Output of a DFT surrogate

With ML-r²SCAN, we obtain for KAg$_{15}$In$_{16}$Se$_{24}$S$_{8}$(010) (P1) a surface energy of 0.4 J/m².
With ML-r2SCAN+rVV10 with HSE06 band edges, we obtain for AuSn(10$\bar{1}$0) [P6$_{3}$/mmc]/TlBiS$_{2}$(0001) [R$\bar{3}$m], lattice match 2 (remark: this method failed a lab check) an electron barrier of -0.2 eV.